a-Mo78Nb15Ti7 | ML-r2SCAN (remark: a learned potential made the glass) | ΔE_f: 0.3 eV atom⁻¹
non-crystalline Si0.5Al0.42Hf0.08O0.72N0.72 | ML-r²SCAN+rVV10 (remark: a learned potential made the glass) | ΔE_f: -2.1 eV atom⁻¹
non-crystalline SiO2-P2O5-Y2O3 (molar ratio 88.9:8.3:2.8) | ML-r²SCAN+rVV10 (remark: a learned potential made the glass) | ΔE_f: -2.9 eV atom⁻¹
non-crystalline Ga2O3-SiO2 (molar ratio 57.5:42.5) | ML-r²SCAN+rVV10 (remark: a learned potential made the glass) | ΔE_f: -2.3 eV atom⁻¹
non-crystalline Si0.59Y0.29La0.12O0.55N0.83 | ML-r²SCAN+rVV10 (remark: a learned potential made the glass) | ΔE_f: -2.2 eV atom⁻¹
non-crystalline SiO2-BaO-Al2O3 (molar ratio 66.3:26.7:7) | ML-r²SCAN+rVV10 (remark: a learned potential made the glass) | ΔE_f: -3.1 eV atom⁻¹
non-crystalline La0.91Si0.09O0.87N0.45 | ML-r²SCAN+rVV10 (remark: a learned potential made the glass) | ΔE_f: -2.8 eV atom⁻¹
non-crystalline B47C39Si10O4 (2.273 g/cm3) | ML-r²SCAN+rVV10 (remark: a learned potential made the glass) | ΔE_f: 0.2 eV atom⁻¹
amorphous B84H16 at 1.964 g/cm³ | ML-r²SCAN+rVV10 (remark: a learned potential made the glass) | ΔE_f: 0.2 eV atom⁻¹
amorphous Mo49Si43Sc8 oxynitride with 50% N | ML-r²SCAN+rVV10 (remark: a learned potential made the glass) | ΔE_f: -1.8 eV atom⁻¹
non-crystalline S71Ga15As14 | ML-r²SCAN+rVV10 (remark: a learned potential made the glass) | ΔE_f: -0.2 eV atom⁻¹
non-crystalline Si0.58Hf0.33Li0.09O0.71N0.77 | ML-r²SCAN+rVV10 (remark: a learned potential made the glass) | ΔE_f: -2.1 eV atom⁻¹